formula & symmetry & functional & Debye temperature [K] \\
\hline
orthorhombic NbPt & No. 67 & ML-DFT (r2SCAN) & 354 \\